Surrogate-model predictions

With ML-predicted r2SCAN+rVV10, we obtain for a film of tetragonal Sn(110) on hexagonal Be(10-11) a work of interfacial separation of 1.64 J/m2.

With ML-predicted r2SCAN+rVV10, we obtain for a film of cubic LaCd(110) on hexagonal YSi2(10-11) a work of interfacial separation of 2.05 J/m2.

Calculations on a film of pyrite-type PdAs2(100) on cubic ScSb(100) with ML-predicted r2SCAN+rVV10 yield a work of interfacial separation of 1.33 J/m2.

With ML-predicted r2SCAN+rVV10, we obtain for a film of tetragonal MoSi2(001) on fluorite-type DyH2(110) a work of interfacial separation of 2.05 J/m2.

With ML-predicted r2SCAN+rVV10, we obtain for P3121 IrGe4(0001) on Fd-3m SrPd2(111) a work of interfacial separation of 2.5 J/m2.

Calculations on Immm RbO(013) on F-43m InAs(110) with ML-predicted r2SCAN+rVV10 yield a work of interfacial separation of 0.4 J/m2.

Calculations on P63/mmc Ti2AlC(0001) on C2/m Ga4GeO8(20-1) with ML-predicted r2SCAN+rVV10 (remark: this method failed a lab check: work of separation) yield a work of interfacial separation of 3.34 J/m2.

With ML-predicted r2SCAN+rVV10, we obtain for I4/mmm Pa(110) on Pm-3m SrMg(100) a work of interfacial separation of 1.95 J/m2.

With ML-predicted r2SCAN+rVV10, we obtain for a film of hexagonal CdSe(10-10) on rhombohedral KSmS2(0001) a work of interfacial separation of 0.33 J/m2.

Calculations on K(110) on CeO2(110) (fluorite structure) with ML-predicted r2SCAN+rVV10 (remark: this method failed a lab check: a work of adhesion's change between two substrates) yield a work of separation (WoS) of 0.95 J/m2.

Calculations on a film of tetragonal Ba2PbO4(001) on tetragonal Ba2ZnN2(001) with ML-predicted r2SCAN+rVV10 yield a work of interfacial separation of 1.5 J/m2.

Calculations on a film of hexagonal PtSn(10-11) on tetragonal Ba2ZrO4(001) with ML-predicted r2SCAN+rVV10 (remark: this method failed a lab check: work of separation) yield a work of interfacial separation of 1.07 J/m2.

With ML-predicted r2SCAN+rVV10, we obtain for I4/mcm Ta2Si(101) on Pm-3m MgAu(111) a work of interfacial separation of 2.74 J/m2.

Calculations on the Cu(111)–B-ended aluminium diboride-structured TiB2(0001) interface with ML-predicted r2SCAN+rVV10 (remark: this method has passed no lab check, and failed one on pairs that react) yield a work of separation (WoS) of 4.1 J/m2.

With ML-predicted r2SCAN+rVV10, we obtain for a film of hexagonal MoSe2(0001) on rhombohedral AlF3(10-11) a work of interfacial separation of 0.19 J/m2.

With ML-predicted r2SCAN+rVV10, we obtain for a film of tetragonal Nb3B2(110) on tetragonal TaMoN(001) a work of interfacial separation of 3.06 J/m2.

With ML-predicted r2SCAN+rVV10, we obtain for a film of tetragonal TaO2(110) on hexagonal BaAg5(0001) a work of interfacial separation of 1.16 J/m2.

With ML-predicted r2SCAN+rVV10, we obtain for Pnma PtGe(001) on I4/mmm TiAl3(001) a work of interfacial separation of 2.85 J/m2.

Calculations on Pm-3m TmIn3(100) on P63/mmc WS2(0001) with ML-predicted r2SCAN+rVV10 (remark: this method failed a lab check: work of separation) yield a work of interfacial separation of 0.84 J/m2.

With ML-predicted r2SCAN+rVV10, we obtain for a film of C49 ZrSi2(001) on cubic LaZn(110) a work of interfacial separation of 2.35 J/m2.

Calculations on a film of hexagonal Ru(10-11) on C49 HfGe2(021) with ML-predicted r2SCAN+rVV10 yield a work of interfacial separation of 3.5 J/m2.

With ML-predicted r2SCAN+rVV10, we obtain for a film of inverse perovskite Ti3InN(100) on lorándite TlAsS2(001) (remark: this method failed a lab check: work of separation) a work of interfacial separation of 2.94 J/m2.

With ML-predicted r2SCAN+rVV10, we obtain for a film of orthorhombic Zr2Se(010) on cubic GaSb(110) (remark: this method failed a lab check: work of separation) a work of interfacial separation of 1.93 J/m2.

With ML-predicted r2SCAN+rVV10, we obtain for a film of tetragonal Mo3B2(110) on B2 TmTl(110) a work of interfacial separation of 3.37 J/m2.

With ML-predicted r2SCAN+rVV10, we obtain for a film of CrSi2-type NbGe2(0001) on body-centered cubic Li(111) a work of interfacial separation of 1.99 J/m2.

Calculations on a film of cubic Fe(111) on cubic MgPd(111) with ML-predicted r2SCAN+rVV10 yield a work of interfacial separation of 2.6 J/m2.

With ML-predicted r2SCAN+rVV10, we obtain for a film of cubic PbS(100) on rhombohedral SrNiF6(11-20) a work of interfacial separation of 0.97 J/m2.

With ML-predicted r2SCAN+rVV10, we obtain for a film of face-centered cubic Au(110) on rhombohedral MoB2(10-11) a work of interfacial separation of 3 J/m2.

With ML-predicted r2SCAN+rVV10, we obtain for a film of cubic FeCo(110) on orthorhombic AlGaN2(100) [wurtzite (11-20)] (remark: this method failed a lab check: work of separation) a work of interfacial separation of 2.19 J/m2.

Calculations on a film of cubic ScPd3(100) on monoclinic Y2S3(10-1) with ML-predicted r2SCAN+rVV10 (remark: this method failed a lab check: work of separation) yield a work of interfacial separation of 1.23 J/m2.

Calculations on a film of cubic Sc3InN(110) on cubic LaRu2(110) with ML-predicted r2SCAN+rVV10 yield a work of interfacial separation of 3.16 J/m2.

With ML-predicted r2SCAN+rVV10, we obtain for a film of tetragonal MoSi2(001) on cubic KZnF3(100) (remark: this method failed a lab check: work of separation) a work of interfacial separation of 1.06 J/m2.